Surrogate-model predictions

1. bixbyite scandium oxide, diffusion of scandium-site yttrium via scandium vacancies, triply negative: surrogate r²SCAN migration barrier 2.76 eV
2. wurtzite gallium nitride, migration of the lutetium interstitial, triply positive: ML-predicted r²SCAN migration barrier 1.48 eV
3. 3C-silicon carbide, migration of the calcium interstitial, doubly positive: surrogate r²SCAN migration barrier 2.26 eV
4. θ-alumina, diffusion of aluminum-site niobium via aluminum vacancies, singly negative: surrogate r²SCAN migration barrier 3.01 eV